# Predictions of a model fitted to DFT for real and hypothetical materials (not calculations)

Within ML-r²SCAN+rVV10, the (10-12) facet of trigonal NaTlZrCl$_6$ (P-31c, #163) is found to have a surface energy of 0.19 J/m2.

Within ML-r²SCAN+rVV10, the (001) surface of AgHg2YSe4 (Cm) is found to have a surface energy of 0.34 J/m2.

Within ML-r²SCAN+rVV10, the (100) facet of cubic In$_3$Pd (Pm-3n, #223) is found to have a surface energy of 0.78 J/m2.

Within ML-r²SCAN, the (0001) facet of hexagonal Hf$_4$GeC$_2$P (P-6m2, #187) is found to have a surface energy of 2.11 J/m2.